| Compound | Space group | Case | Method | Remark | Result |
|---|---|---|---|---|---|
| Cr on AlSb(110) | - | - | ML-r2SCAN meta-GGA | - | specific interfacial energy 1.59 J/m^2 |
| U(HPO3)2 (uranium(IV) phosphite) | R3c | - | ML-r2SCAN meta-GGA | - | electronic contribution to the dielectric constant from r2SCAN 3.06 |
| amorphous Si0.39In0.37Mg0.24O1.575 | - | - | ML-r2SCAN meta-GGA | a learned potential made the glass | low-frequency dielectric constant 9.6 |
| Mg3 S1 Te2 | Cc | Te(Mg) center | ML-HSE06 hybrid DFT | further charges may be stable | E(+1/0) - E_VBM 1.04 eV |